Estimates for ideal, clean interfaces

[estimated r2SCAN+rVV10] P4/mmm FePt(001) on Pm-3m FeNi3(111): work of separation = 4.62 J/m²
[estimated r2SCAN+rVV10] cubic Si (110) on rhombohedral GaF3 (01-12): work of separation = 1.28 J/m²
[estimated r2SCAN+rVV10] cubic HfN (100) on tetragonal XeIF7 (001) (remark: this method failed a lab check: work of separation): work of separation = 4.17 J/m²
[estimated r2SCAN+rVV10] cubic YMg (100) on orthorhombic FeAl3Si2 (001): work of separation = 2.79 J/m²
[estimated r2SCAN+rVV10] monoclinic TaSb2 (001) on zircon-type TbPO4 (110) (remark: this method failed a lab check: work of separation): work of separation = 1.25 J/m²
[estimated r2SCAN+rVV10] R32 Ni3S2(01-12) on Im-3m Fe(110): work of separation = 3.28 J/m²
[estimated r2SCAN+rVV10] hexagonal AlN (10-10) on rhombohedral RbYS2 (10-11): work of separation = 0.66 J/m²
[estimated r2SCAN+rVV10] rhombohedral Y2C (0001) on hexagonal AlB2 (0001): work of separation = 4.02 J/m²